# Approximate values from a learned model for possibly hypothetical materials (not first-principles results)

## monoclinic CsAuBr4 (space group No. 15)
an ML model of an optimally tuned hybrid with spin-orbit coupling results
predicted band gap: 3.31 eV